Estimated by a model fitted to DFT

We ran surrogate r2SCAN+rVV10 on Pt(111)/V3Ge(100) and found that its work of separation per unit area is 4.99 J/m2.